{"compound": "trigonal CaMg2Sb2(0001) on top of cubic BaS(100)", "method": "ML-r2SCAN+rVV10 with HSE06 band edges", "valence-band offset (film minus the substrate) [eV]": 2.31}
{"compound": "K2CaSnO4", "space_group": "I-4", "system": "(101) face", "method": "ML-DFT (r2SCAN)", "ΔE_ads(H2O) at the r²SCAN level [eV]": -1.12}
{"compound": "Hf13Ti15C8N20", "space_group": "Pbam", "method": "ML-DFT (r2SCAN)", "plasma energy ħω_p [eV]": 3.66}
{"compound": "Sr2V2O7", "space_group": "C2/m", "system": "H_i", "method": "ML-hybrid DFT (HSE06)", "remark": "further charges may be stable", "(0/+) charge transition level above the VBM [eV]": 3.18}
{"compound": "Ce2Tm3Lu3S12", "space_group": "P2_1/m", "method": "ML-DFT (r2SCAN)", "average electron effective mass [mₑ]": 0.77}
{"compound": "a-Si0.59P0.41O1.317N0.592", "method": "ML-r2SCAN with HSE06's shift", "remark": "a learned potential made the glass; this method failed a lab check", "estimated Tauc optical gap [eV]": 5.68}
{"compound": "Cs2BaF4", "space_group": "P4_2/n", "method": "ML-r2SCAN+rVV10", "modulus of rigidity (G) [GPa]": 11.2}
{"compound": "La2MnPd3Ge4", "space_group": "P-4m2", "system": "V_Mn (q = 0), at the Mn-rich extreme", "method": "ML-DFT (r2SCAN)", "formation energy [eV]": 1.06}
{"compound": "K3VS4", "space_group": "Pnma", "method": "ML-GW (G₀W₀@r2SCAN)", "estimated VBM–CBM gap [eV]": 3.50}
{"compound": "Hf4PtSi5", "space_group": "P-1", "system": "(100) face", "method": "ML-DFT (PBEsol)", "WF [eV]": 4.27}
{"compound": "BiRu deposited on a-Al2O3", "method": "ML-DFT (r2SCAN)", "remark": "a learned potential made the glass", "W_sep (unrelaxed) [J m-2]": 0.12}
{"compound": "AcMgGeI", "space_group": "R-3m", "method": "ML-r2SCAN+rVV10", "hole mass [mₑ]": 2.24}
{"compound": "As", "space_group": "R-3m", "system": "B in dilute solid solution", "method": "ML-r2SCAN+rVV10", "solution energy referenced to the solute's elemental chemical potential [eV]": 1.39}
{"compound": "MgPtO3", "space_group": "C2/m", "method": "ML-DFT (r2SCAN)", "ε_s": 10.3}
{"compound": "GaAl3P4", "space_group": "P-43m", "system": "Si_Ga", "method": "ML-r2SCAN with HSE06 band edges", "remark": "further charges may be stable", "(0/+) charge transition level above the VBM [eV]": 2.22}
{"compound": "amorphous Zr53N26Zn21", "method": "ML-DFT (r2SCAN)", "remark": "a learned potential made the glass", "energy of formation ΔE_f [eV per atom]": -0.88}
{"compound": "Nb(110)/monolayer SnS contact", "method": "ML-r2SCAN+rVV10 with HSE06 band edges", "remark": "this method failed a lab check", "electron Schottky barrier [eV]": 0.94}
{"compound": "Imm2 Cu2GeTe3(121) on Pm-3m SrTl(111)", "method": "ML-r2SCAN+rVV10", "remark": "this method failed a lab check", "ideal work of separation (W_sep) [J m-2]": 1.45}
{"compound": "SrMg11Zn", "space_group": "Pnma", "method": "ML-DFT (r2SCAN)", "estimated VBM–CBM gap [eV]": 0.00}
{"compound": "CaMo2S3", "space_group": "P-1", "system": "(01-1) face", "method": "ML-DFT (r2SCAN)", "ionization energy [eV]": 4.09}
{"compound": "AlScN2", "space_group": "P6_3mc", "method": "ML-DFT (r2SCAN)", "clamped-ion permittivity ε_∞ computed with the r2SCAN functional": 5.68}
{"compound": "Rb2NaIrO6", "space_group": "Fm-3m", "system": "(110) surface", "method": "ML-DFT (r2SCAN)", "ionization energy [eV]": 5.34}
{"compound": "La2Tl5In3Te2Se8", "space_group": "C2/m", "system": "vanadium replacing In", "method": "ML-hybrid DFT (HSE06)", "remark": "further charges may be stable", "(-/0) charge transition level above the VBM [eV]": 0.57}
{"compound": "SnO2", "space_group": "Pnma", "system": "(410) face", "method": "ML-r2SCAN+U", "ionization energy [eV]": 7.72}
{"compound": "Ag(001) deposited on CoSi(001)", "method": "ML-r2SCAN+rVV10", "remark": "this method failed a lab check", "separation work [J m-2]": 2.22}
{"compound": "Co6AlSi", "space_group": "P4/mmm", "method": "ML-DFT (r2SCAN)", "plasma energy ħω_p [eV]": 5.86}
{"compound": "MgCdTe2", "space_group": "Cm", "system": "calculated at 300 K", "method": "ML-r2SCAN+rVV10", "κ_lat without phonon-isotope scattering [W/(m K)]": 4.2}
{"compound": "Cu2AlBTe4", "space_group": "I-4", "system": "Al_i, at the defect's most favorable μ limit", "method": "ML-r2SCAN+rVV10 with HSE06 band edges", "remark": "further charges may be stable", "formation energy for E_F in the middle of the band gap [eV]": 4.01}
{"compound": "amorphous Ni68La32", "method": "ML-DFT (r2SCAN)", "remark": "a learned potential made the glass", "energy of formation ΔE_f [eV per atom]": -0.21}
{"compound": "Nb73Ti27 metallic glass (at.%)", "method": "ML-r2SCAN with HSE06's shift", "remark": "a learned potential made the glass; this method failed a lab check", "estimated Tauc optical gap [eV]": 2.78}
{"compound": "Ta3Os deposited on a-HfSiO4", "method": "ML-DFT (r2SCAN)", "remark": "a learned potential made the glass; this method failed a lab check", "effective workfunction Φ_eff [eV]": 4.13}
{"compound": "amorphous Si61Ti30Al9 oxide", "method": "ML-r2SCAN+rVV10", "remark": "a learned potential made the glass", "density ρ [g/cm3]": 2.61}